Surrogate-model predictions for materials that may not exist.

## amorphous hafnium tantalum zirconium aluminum oxide (Hf0.34Ta0.31Zr0.28Al0.07O2.12)
ML-r2SCAN with HSE06's shift results
remark: a learned potential made the glass; this method failed a lab check
predicted Tauc gap: 4.91 eV

## amorphous Ag17Ge83
ML-r2SCAN with HSE06's shift results
remark: a learned potential made the glass; this method failed a lab check
predicted Tauc gap: 0.27 eV

## amorphous Se-As-Si-Ge (22 at.% As, 21 at.% Si and 11 at.% Ge, balance Se)
ML-r2SCAN with HSE06's shift results
remark: a learned potential made the glass; this method failed a lab check
predicted Tauc gap: 1.60 eV

## amorphous magnesium titanium oxide (Mg0.73Ti0.27O1.27)
ML-r2SCAN with HSE06's shift results
remark: a learned potential made the glass; this method failed a lab check
predicted Tauc gap: 4.48 eV

## amorphous aluminum zirconium barium oxide (Al0.47Zr0.35Ba0.18O1.585)
ML-r2SCAN with HSE06's shift results
remark: a learned potential made the glass; this method failed a lab check
predicted Tauc gap: 5.48 eV

## amorphous (Zr0.82Ti0.18)O2
ML-r2SCAN with HSE06's shift results
remark: a learned potential made the glass; this method failed a lab check
predicted Tauc gap: 4.44 eV

## amorphous Sr38Hf26Si19Al17 oxynitride with 62% N
ML-r2SCAN with HSE06's shift results
remark: a learned potential made the glass; this method failed a lab check
predicted Tauc gap: 3.42 eV

## amorphous lutetium barium lanthanum silicon oxide (Lu0.64Ba0.27La0.05Si0.04O1.385)
ML-r2SCAN with HSE06's shift results
remark: a learned potential made the glass; this method failed a lab check
predicted Tauc gap: 4.74 eV

## amorphous Ge13Te77Se10
ML-r2SCAN with HSE06's shift results
remark: a learned potential made the glass; this method failed a lab check
predicted Tauc gap: 0.64 eV

## amorphous Si17.5B9.5Ca7.5P5.2O41.6N18.7
ML-r2SCAN with HSE06's shift results
remark: a learned potential made the glass; this method failed a lab check
predicted Tauc gap: 5.52 eV

## amorphous Al65Si20Sr15 oxide
ML-r2SCAN with HSE06's shift results
remark: a learned potential made the glass; this method failed a lab check
predicted Tauc gap: 5.82 eV

## amorphous Se-Ga-In-As (17 at.% Ga, 13 at.% In and 10 at.% As, balance Se)
ML-r2SCAN with HSE06's shift results
remark: a learned potential made the glass; this method failed a lab check
predicted Tauc gap: 1.52 eV

## amorphous Si32.3B4.4O47.5N15.8
ML-r2SCAN with HSE06's shift results
remark: a learned potential made the glass; this method failed a lab check
predicted Tauc gap: 5.61 eV

## amorphous silicon germanium boron oxide (Si0.69Ge0.21B0.1O1.95)
ML-r2SCAN with HSE06's shift results
remark: a learned potential made the glass; this method failed a lab check
predicted Tauc gap: 6.25 eV

## amorphous Ge-Te-Ga (37 at.% Te and 24 at.% Ga, balance Ge)
ML-r2SCAN with HSE06's shift results
remark: a learned potential made the glass; this method failed a lab check
predicted Tauc gap: 0.62 eV

## amorphous Ge-Te-Se (31 at.% Te and 25 at.% Se, balance Ge)
ML-r2SCAN with HSE06's shift results
remark: a learned potential made the glass; this method failed a lab check
predicted Tauc gap: 0.59 eV

## amorphous Cu73Zr21Ti6 oxide
ML-r2SCAN with HSE06's shift results
remark: a learned potential made the glass; this method failed a lab check
predicted Tauc gap: 3.63 eV

## amorphous tantalum calcium niobium yttrium oxide (Ta0.51Ca0.24Nb0.15Y0.1O2.04)
ML-r2SCAN with HSE06's shift results
remark: a learned potential made the glass; this method failed a lab check
predicted Tauc gap: 4.67 eV

## amorphous Ga55Nb45 oxide
ML-r2SCAN with HSE06's shift results
remark: a learned potential made the glass; this method failed a lab check
predicted Tauc gap: 4.40 eV

## amorphous Al57Ta25Ni14Ga4 oxide
ML-r2SCAN with HSE06's shift results
remark: a learned potential made the glass; this method failed a lab check
predicted Tauc gap: 4.84 eV

## amorphous Al22.7Li17.5Si7.1O44.3N8.4
ML-r2SCAN with HSE06's shift results
remark: a learned potential made the glass; this method failed a lab check
predicted Tauc gap: 5.24 eV

## amorphous Ge55Te33Se12
ML-r2SCAN with HSE06's shift results
remark: a learned potential made the glass; this method failed a lab check
predicted Tauc gap: 0.38 eV

## amorphous Al77Mg11P7Si5 oxide
ML-r2SCAN with HSE06's shift results
remark: a learned potential made the glass; this method failed a lab check
predicted Tauc gap: 5.67 eV

## amorphous aluminum bismuth silicon oxide (Al0.7Bi0.16Si0.14O1.57)
ML-r2SCAN with HSE06's shift results
remark: a learned potential made the glass; this method failed a lab check
predicted Tauc gap: 4.55 eV